Approximate values: calculated results with some random noise added.

For a Σ13(510) grain boundary in Mo with substitutional S at the loose site, approximate r²SCAN gives the segregation energy per defect as -0.83 eV.
For the migration barrier (in all three dimensions) for vacancy-mediated Be diffusion on the In sublattice in bixbyite In2O3 (4- charge state) (remark: The guest and the vacancy have formal charges of one sign, so they may repel, and be kept together only by the definition), the approximate HSE06 value is 1.97 eV.
Approximate r²SCAN predicts the binding energy (positive if they attract) (Ga_Al(0) + v_Al(0) → Ga_Al–v_Al(0)) for the vacancy–Ga complex (V(Al)–Ga(Al)) in theta-Al2O3 (C2/m, No. 12) to be -0.13 eV.
Our approximate HSE06 estimate of the transition level below conduction band (+3/-1) for C on O's site next to Cl on O's site in monoclinic ZrO2 (P21/c) (remark: a level of C_O–Cl_O may be missing) is about 3.01 eV.
According to approximate HSE06+SOC, the electron barrier from the first layer into the second for the interface of In0.4375Al0.1875Ga0.375As0.625P0.375 with AlAs, coherently strained to (001)-oriented GaAs equals 0.04 eV.
The approximate HSE06 binding energy (positive if they attract) (between neutral defects) for B on Al's site next to interstitial N in wurtzite AlN (P63mc) is 1.9 eV.
Using approximate HSE06, we find that the binding energy (positive if they attract) (Fermi level at mid-gap) for the Sn–Nb complex (Sn(Hf)–Nb(Hf)) in monoclinic HfO2 (P2_1/c, No. 14) is about -0.2 eV.
For the hole barrier from the lower sheet into the upper for a HfS3/GaS van der Waals heterostructure (remark: this method failed a lab check: barrier for holes), the approximate r2SCAN+rVV10 with HSE06 band edges value is 0.2 eV.
The hole barrier from the lower sheet into the upper obtained with approximate r2SCAN+rVV10 with HSE06 band edges for an In2Se3-oct/PtSe2 van der Waals heterostructure (remark: this method failed a lab check: barrier for holes) is 0.56 eV.
